A fitted model's guesses for known or invented materials (not simulated directly)

Nb20.8Sr6.4Ti4.8O68 glass | ML-DFT (r2SCAN) (remark: a learned potential made the glass) | static relative permittivity: 21.7
Te22.5W6.8P1.5O69.2 glass | ML-DFT (r2SCAN) (remark: a learned potential made the glass) | static relative permittivity: 23.6
Zr34.5O58.3N7.2 glass | ML-DFT (r2SCAN) (remark: a learned potential made the glass) | static relative permittivity: 25.6
amorphous Al42Y30Ta28 oxide | ML-DFT (r2SCAN) (remark: a learned potential made the glass) | static relative permittivity: 14.9
germanium-silicon-selenium glass (4 at.% Ge, 17 at.% Si and 79 at.% Se) | ML-DFT (r2SCAN) (remark: a learned potential made the glass) | static relative permittivity: 6.63
Sr20.7Hf11.3Nb7O60.9 glass | ML-DFT (r2SCAN) (remark: a learned potential made the glass) | static relative permittivity: 15.0
Si20.8P10.7O68.5 glass | ML-DFT (r2SCAN) (remark: a learned potential made the glass) | static relative permittivity: 4.18
Hf16.6Al12.4Si6.4O64.6 glass | ML-DFT (r2SCAN) (remark: a learned potential made the glass) | static relative permittivity: 12.1
SiC0.099 glass (2.368 g/cc) | ML-DFT (r2SCAN) (remark: a learned potential made the glass) | static relative permittivity: 17.7
Si28.9Ge7.7Al1.9O32.6N28.9 glass | ML-DFT (r2SCAN) (remark: a learned potential made the glass) | static relative permittivity: 6.80
Si23.3La17.6O31.3N27.8 glass | ML-DFT (r2SCAN) (remark: a learned potential made the glass) | static relative permittivity: 16.5
antimony-tellurium-sulfur glass (12 at.% Sb, 30 at.% Te and 58 at.% S) | ML-DFT (r2SCAN) (remark: a learned potential made the glass) | static relative permittivity: 19.2
Si28.9B8.1O49.1N13.9 glass | ML-DFT (r2SCAN) (remark: a learned potential made the glass) | static relative permittivity: 4.40
Al21.7Mg9.7Ca9.2Si5.5O36N17.7 glass | ML-DFT (r2SCAN) (remark: a learned potential made the glass) | static relative permittivity: 10.3
Si19Ti10.5Ta3.3O67.2 glass | ML-DFT (r2SCAN) (remark: a learned potential made the glass) | static relative permittivity: 7.8
In29.5Si5.6Zn4.8O60.2 glass | ML-DFT (r2SCAN) (remark: a learned potential made the glass) | static relative permittivity: 14.2
Al27Ba15.3Si2.7O42.9N12.1 glass | ML-DFT (r2SCAN) (remark: a learned potential made the glass) | static relative permittivity: 11.6
In15.9Hf9.5Mg7.9Ga6.3O60.3 glass | ML-DFT (r2SCAN) (remark: a learned potential made the glass) | static relative permittivity: 15.4
In16.4Lu13.8Ta7.1O62.8 glass | ML-DFT (r2SCAN) (remark: a learned potential made the glass) | static relative permittivity: 17.0
Ta14.7Hf14.7Ga1.9O68.8 glass | ML-DFT (r2SCAN) (remark: a learned potential made the glass) | static relative permittivity: 17.9
Si28.8B3.8Al1.7O65.8 glass | ML-DFT (r2SCAN) (remark: a learned potential made the glass) | static relative permittivity: 3.80
Ta15.7La8.2Nb4.4Ti3.1O68.7 glass | ML-DFT (r2SCAN) (remark: a learned potential made the glass) | static relative permittivity: 21.0
amorphous Si43Pt40Hf17 oxynitride with 45% N | ML-DFT (r2SCAN) (remark: a learned potential made the glass) | static relative permittivity: 13.0
Al35.3Zr3.9O60.8 glass | ML-DFT (r2SCAN) (remark: a learned potential made the glass) | static relative permittivity: 9.9
gallium-germanium-selenium glass (7 at.% Ga, 26 at.% Ge and 67 at.% Se) | ML-DFT (r2SCAN) (remark: a learned potential made the glass) | static relative permittivity: 8.9
amorphous Nb60Si22Ti18 oxide | ML-DFT (r2SCAN) (remark: a learned potential made the glass) | static relative permittivity: 17.2
B0.548N0.452:H glass (38 at.% H, 1.960 g/cc) | ML-DFT (r2SCAN) (remark: a learned potential made the glass) | static relative permittivity: 5.62
Al15.1Si9.3Zr9.3Ti2.2O64.2 glass | ML-DFT (r2SCAN) (remark: a learned potential made the glass) | static relative permittivity: 10.4
amorphous Al36Si34Y30 oxynitride with 30% N | ML-DFT (r2SCAN) (remark: a learned potential made the glass) | static relative permittivity: 11.4
Si15.5Ca11.5La10.6B6.6O30.7N25.1 glass | ML-DFT (r2SCAN) (remark: a learned potential made the glass) | static relative permittivity: 14.3
Al22.3Si11.3B4.2O62.3 glass | ML-DFT (r2SCAN) (remark: a learned potential made the glass) | static relative permittivity: 6.26
antimony-carbon-selenium glass (28 at.% Sb, 28 at.% C and 44 at.% Se) | ML-DFT (r2SCAN) (remark: a learned potential made the glass) | static relative permittivity: 19.3